Estimates for ideal, clean interfaces

Within ML-estimated r2SCAN+rVV10, Pnnm CuSe2(010) on Fddd TiGe2(111) is found to have a work of separation (WoS) of 1.25 J/m^2.
Pd(100)/YOF(0001) was studied in ML-estimated r2SCAN+rVV10 (remark: this method failed a lab check: work of separation), where its work of separation (WoS) equals 0.54 J/m^2.
YPt<sub>3</sub>(110)/BiO<sub>2</sub>(100) was studied in ML-estimated r2SCAN+rVV10 (remark: this method failed a lab check: work of separation), where its work of separation (WoS) equals 3.21 J/m^2.
BaMg<sub>2</sub>Sb<sub>2</sub>(10-11)/TiO<sub>2</sub>(100) (P4<sub>2</sub>/mnm) was studied in ML-estimated r2SCAN+rVV10, where its work of separation (WoS) equals 0.72 J/m^2.
BeSe(111)A/SrCuAs(0001) was studied in ML-estimated r2SCAN+rVV10, where its work of separation (WoS) equals 0.85 J/m^2.
Fm-3m Co(100) on Cmcm DyCl3(021) was studied in ML-estimated r2SCAN+rVV10 (remark: this method failed a lab check: work of separation), where its work of separation (WoS) equals 0.78 J/m^2.
Within ML-estimated r2SCAN+rVV10, TiAlN<sub>2</sub>(001) [rock salt (100)]/InN(10-10) (remark: this method failed a lab check: work of separation) is found to have a work of separation (WoS) of 2.5 J/m^2.
Within ML-estimated r2SCAN+rVV10, Rh(001) on SiO2(001) (α-cristobalite structure) (remark: this method failed a lab check: a work of adhesion's change between two substrates) is found to have an interfacial cleavage energy of 2.19 J/m^2.
PmPo(100)/hexagonal La(0001) was studied in ML-estimated r2SCAN+rVV10, where its work of separation (WoS) equals 1.53 J/m^2.
Cu<sub>3</sub>Al(001)/In(101) was studied in ML-estimated r2SCAN+rVV10, where its work of separation (WoS) equals 1.83 J/m^2.
Within ML-estimated r2SCAN+rVV10, TaNi<sub>3</sub>(100)/Ni<sub>2</sub>B(101) is found to have a work of separation (WoS) of 4.51 J/m^2.
a Co(0001)/zinc blende-structured SiC(110) stack was studied in ML-estimated r2SCAN+rVV10 (remark: this method failed its lab check), where its interfacial cleavage energy equals 3.52 J/m^2.
V(110) on N-ended Ta2N(−12−11) (ε-Fe2N structure) was studied in ML-estimated r2SCAN+rVV10 (remark: this method has passed no lab check, and failed one on pairs that react), where its interfacial cleavage energy equals 4.73 J/m^2.
Within ML-estimated r2SCAN+rVV10, Th(111)/IrO<sub>2</sub>(100) is found to have a work of separation (WoS) of 5.59 J/m^2.
Within ML-estimated r2SCAN+rVV10, HgIn(10-14)/Si(110) (remark: this method failed a lab check: work of separation) is found to have a work of separation (WoS) of 1.76 J/m^2.
Within ML-estimated r2SCAN+rVV10, IrGe(001)/CdCN<sub>2</sub>(11-20) (remark: this method failed a lab check: work of separation) is found to have a work of separation (WoS) of 1.14 J/m^2.